Estimates for ideal, clean interfaces

* LuIr2(110) on top of Cu2SnS3(010): ML-predicted r2SCAN+rVV10 (remark: this method failed a lab check: work of separation) work of separation 2.96 J/m²
* P-3m1 CaCd2Sb2(0001) on Fm-3m Mg2Si(111): ML-predicted r2SCAN+rVV10 work of separation 1.51 J/m²
* InBr(110) on top of CaCN2(01-12): ML-predicted r2SCAN+rVV10 work of separation 0.37 J/m²
* Im-3m Nb(110) on I4/mcm Ni2B(101): ML-predicted r2SCAN+rVV10 work of separation 4.6 J/m²
* NiTe2(0001) on top of LaPd3(111): ML-predicted r2SCAN+rVV10 work of separation 1.61 J/m²
* Ti(0001) on Y2SiO5(001) (X2 oxyorthosilicate structure): ML-predicted r2SCAN+rVV10 (remark: this method failed a lab check: a work of adhesion's change between two substrates) work of separation 1.81 J/m²
* PtGe2(010) on top of BiNbO4(010): ML-predicted r2SCAN+rVV10 (remark: this method failed a lab check: work of separation) work of separation 0.83 J/m²
* Hf2S(0001) on top of Pd7Se2(001): ML-predicted r2SCAN+rVV10 work of separation 4.3 J/m²